Properties predicted by machine learning for materials that may not exist (not calculations).

Calculations on GaZnPtBa [R3m] with ML-DFT-r2SCAN yield a Drude plasma energy ħΩ_p of 4.60 eV.
Calculations on Ag2AlTe3 [Cc] with ML-r²SCAN+rVV10 yield a Drude plasma energy ħΩ_p of 2.32 eV.
Calculations on Pt₁₆Pd₃Ir₈Fe₆ [Cc] with ML-DFT-r2SCAN yield a r2SCAN plasma frequency of 2.66 eV.
With ML-DFT-r2SCAN, we obtain for Ag₃₅Ac [P6̄m2] a Drude plasma energy ħΩ_p of 5.70 eV.
Calculations on PtRuNiGa [Pnma] with ML-DFT-r2SCAN yield a Drude plasma energy ħΩ_p of 3.60 eV.
Calculations on GaMg₃Ni₄ [Pmm2] with ML-DFT-r2SCAN yield a Drude plasma energy ħΩ_p of 4.91 eV.
With ML-r²SCAN+U, we obtain for PdNiAgF₆ [P4₂nm] a Drude plasma energy ħΩ_p of 0.67 eV.
With ML-DFT-r2SCAN, we obtain for Zn₂MnZrY₂Se₈ [Imma] a Drude plasma energy ħΩ_p of 0.73 eV.
Calculations on RhFeTa₄ [P4/mcc] with ML-DFT-r2SCAN yield a Drude plasma energy ħΩ_p of 2.60 eV.
Calculations on Pa₄Ni₉P₂Pd₉ [Cmmm] with an ML model of the bands' velocities (r²SCAN, with PBEsol's spin-orbit correction) yield a r2SCAN plasma frequency of 2.29 eV.
With ML-DFT-r2SCAN, we obtain for PtNiTa₄ [P4/mcc] a Drude plasma energy ħΩ_p of 3.09 eV.
Calculations on Al₆Pt₅Ba₇Ge₃ [P6̄] with ML-DFT-r2SCAN yield a Drude plasma energy ħΩ_p of 2.13 eV.
Calculations on Ta₉Ti₇Ba₆O₄₂ [Cm] with ML-DFT-r2SCAN yield a Drude plasma energy ħΩ_p of 0.80 eV.
With ML-DFT-r2SCAN, we obtain for Ba2CuGe [P21/m] a Drude plasma energy ħΩ_p of 1.95 eV.
With ML-DFT-r2SCAN, we obtain for Ca3ZnFePd [P21/m] a Drude plasma energy ħΩ_p of 2.23 eV.
With ML-DFT-r2SCAN, we obtain for AlZn₂Cu [Pmm2] a Drude plasma energy ħΩ_p of 7.76 eV.
Calculations on Hf₂SbTe₂ [P2₁/m] with ML-r²SCAN+rVV10 yield a Drude plasma energy ħΩ_p of 2.74 eV.
With ML-DFT-r2SCAN, we obtain for Ru₆CuZn₂Mg₃ [Pmm2] a Drude plasma energy ħΩ_p of 3.96 eV.
Calculations on Pt₄Ta₃B₇ [Cmcm] with ML-DFT-r2SCAN yield a Drude plasma energy ħΩ_p of 3.52 eV.
With ML-DFT-r2SCAN, we obtain for Cr2V3O12 [Pbcn] a Drude plasma energy ħΩ_p of 0.58 eV.
Calculations on Zr9Au4B [P63/mmc] with ML-DFT-r2SCAN yield a Drude plasma energy ħΩ_p of 1.84 eV.
Calculations on Y3Ni3Au [Cmcm] with ML-DFT-r2SCAN yield a Drude plasma energy ħΩ_p of 3.08 eV.
With ML-DFT-r2SCAN, we obtain for AuMo₃C [Cmmm] a Drude plasma energy ħΩ_p of 4.24 eV.
With ML-DFT-r2SCAN, we obtain for Ti₂AlBa₃O₉ [P3̄m1] a Drude plasma energy ħΩ_p of 1.44 eV.
Calculations on Ni₃Sc₃C [Fd3̄m] with ML-DFT-r2SCAN yield a Drude plasma energy ħΩ_p of 1.91 eV.
Calculations on Sr2LaAl9 [R-3m] with ML-DFT-r2SCAN yield a Drude plasma energy ħΩ_p of 3.77 eV.
With ML-r²SCAN+rVV10, from the Fermi surface, we obtain for Bi₂Pr [P2₁/m] a ⟨ħω_p⟩ of 2.65 eV.
Calculations on BiPdLa [P6̄m2] with ML-DFT-r2SCAN yield a Drude plasma energy ħΩ_p of 1.33 eV.
Calculations on Co₆Hf₃Ge₂ [R3m] with ML-DFT-r2SCAN yield a Drude plasma energy ħΩ_p of 1.57 eV.
With ML-r²SCAN+U+rVV10, we obtain for NiNaRb₂Cl₆ [P3̄m1] a Drude plasma energy ħΩ_p of 0.99 eV.
Calculations on Sr6GaSi3Sn2 [P2/m] with ML-DFT-r2SCAN yield a Drude plasma energy ħΩ_p of 1.96 eV.
With ML-DFT-r2SCAN, we obtain for Th₂TeAsRh₂O₂ [P4̄3m] a Drude plasma energy ħΩ_p of 2.96 eV.